Crystal & Space group & System & Method & Remark & Result \\
\hline
Os (0001)/rock salt-type TaN (110) interface & - & - & ML-r²SCAN+rVV10 & this method failed a lab check & ideal work of separation (W_sep) 4.83 J/m² \\
monolayer SnS2 supported on Cu (100) & - & - & ML-r²SCAN+rVV10 with HSE06 band edges & this method failed a lab check & Schottky barrier height for electrons 0.47 eV \\
monoclinic YNbO4 (010) on an orthorhombic ScAlN2 (100) [wurtzite (11-20)] substrate & - & - & ML-r²SCAN+rVV10 with HSE06 band edges & - & band offset VBM(YNbO4) − VBM(ScAlN2) -2.32 eV \\
orthorhombic arsenic(V) oxide & - & Se_As defect & ML-HSE06 hybrid DFT & further charges may be stable & donor level (+/0) above E_v 3.01 eV \\
amorphous As21Te79 (at.%) & - & - & ML-r²SCAN+D3 & a learned potential made the glass & estimated band gap excluding tail states 0.89 eV \\
β-Ga1.25Al0.75O3/β-Ga0.5Al1.5O3 interface, pseudomorphic on β-Ga2O3(−201) & - & - & an ML model of a dielectric-dependent hybrid+SOC & this method failed a lab check & band offset CBM(β-Al1.5Ga0.5O3) − CBM(β-Al0.75Ga1.25O3) 0.63 eV \\
amorphous Y29Sb46C9H16 (at.%, 2.537 g/cm3) & - & - & ML-r²SCAN+rVV10 & a learned potential made the glass & Young's modulus (Y) 73 GPa \\
amorphous In2O3–La2O3–SiO2 (48.2 mol% In2O3, 27.2 mol% La2O3, 24.6 mol% SiO2) & - & - & ML-r²SCAN with HSE06's shift & a learned potential made the glass; this method failed a lab check & estimated optical band gap E_g from the Tauc plot 3.38 eV \\
Rb2LiAlAs2 & Ibam, orthorhombic & - & ML-r²SCAN+rVV10, quasi-harmonic to first order & - & r²SCAN orientation-averaged coefficient of linear thermal expansion at 300 K 21.7 ×10⁻⁶ K⁻¹ \\
Hf5AlIn2(112) slab & I4/mcm, tetragonal & - & ML-r2SCAN meta-GGA & - & surface energy 1.76 J/m² \\
Ti3Nb2C4 & C2/m, monoclinic & - & ML-GGA-PBEsol & - & intrinsic resistivity at 300 K 26.5 μΩ·cm \\
SrAuScSe3 & P21/m, monoclinic & - & ML-r²SCAN+D4 & - & incompressibility 52 GPa \\
cubic GaP (111)A on a rhombohedral InBO3 (10-11) substrate & - & - & ML-r²SCAN+rVV10 with HSE06 band edges & - & band offset VBM(GaP) − VBM(InBO3) 3.11 eV \\
cubic SrTl (111)/cubic BaO (100) stack & - & - & ML-r²SCAN+rVV10 with HSE06 band edges & this method failed a lab check & Schottky barrier height for electrons 0.52 eV \\
Zr3NiN(001) slab & Cmcm, orthorhombic & - & ML-r2SCAN meta-GGA & - & surface energy 2.12 J/m² \\
LaBiO3 & Cmcm, orthorhombic & - & ML-r2SCAN meta-GGA & - & low-frequency dielectric constant 29.9 \\
Pb2RbPuI8 & P2/m, monoclinic & - & ML-r²SCAN+rVV10 & - & electron band mass 21.3 m_e \\
trigonal HfS2 (0001) on a monoclinic In2Si2O7 (110) substrate & - & - & ML-r²SCAN+rVV10 with HSE06 band edges & - & band offset VBM(HfS2) − VBM(In2Si2O7) 1.47 eV \\
PbTi0.5Sn0.5O3/Ag0.5K0.5TaO3 interface, pseudomorphic on KTaO3(001) & - & - & an ML model of a dielectric-dependent hybrid+SOC & this method failed a lab check & band offset CBM(K0.5Ag0.5TaO3) − CBM(PbSn0.5Ti0.5O3) -0.20 eV \\
Ag2InTmS4 & I-42m, tetragonal & - & ML-r2SCAN meta-GGA & - & average LTC at 300 K excluding isotope scattering, from r2SCAN Boltzmann transport calculations 0.70 W m⁻¹ K⁻¹ \\
NaAlSbH & R-3m & - & ML-r2SCAN meta-GGA & - & E_f -0.36 eV per atom \\
ScRh contact to c-BN (001) & - & - & ML-r²SCAN with HSE06 band edges & this method failed a lab check & Schottky barrier height for electrons 3.30 eV \\
amorphous W39As20Se41 (at.%) & - & - & ML-r²SCAN with HSE06's shift & a learned potential made the glass; this method failed a lab check & estimated optical band gap E_g from the Tauc plot 1.93 eV \\
Pb3Sb2Te6 & R-3m & - & ML-r²SCAN+rVV10 & - & hole eff. mass 0.186 m_e \\